Crystal; Space group; Case; Theory; Remark; Result
Cu₂Sb/diamond (111) Schottky contact; -; -; ML-r2SCAN; -; interface energy 3.59 J/m²
CuIn₃P₂S₂; #115; (001) surface; an ML model of the study of adsorption in HSE06 (starting from r2SCAN's structures); -; adsorption energy of CO by HSE06 -0.37 eV
PSi₅Zn; #12; -; ML-r2SCAN+rVV10; -; energy of formation -0.06 eV/atom
BL PdS₂; -; -; ML-r2SCAN+rVV10; this method failed a lab check; work of separation 0.400 J/m²
Cd₀.₂₅Mg₀.₇₅S₀.₈₇₅Se₀.₁₂₅/Hg₀.₅Zn₀.₅S, (001) orientation, at the in-plane lattice constant of Si₀.₅₆₂₅Ge₀.₄₃₇₅; -; -; ML-HSE06 with spin–orbit coupling; this method failed a lab check; hole barrier from the first layer into the second -0.75 eV
Ca₄InNi₃RhSn₄; #3; -; ML-r2SCAN; -; plasma frequency 3.25 eV
Li2CaTiO4; P3121; -; ML-HSE06; -; estimated band gap 6.14 eV
BAs (110)/ScAlN₂ (110) [wurtzite (10-10)] heterointerface, fit 3; -; -; ML-r2SCAN+rVV10 with HSE06 band edges; -; valence offset (film less substrate) 2.49 eV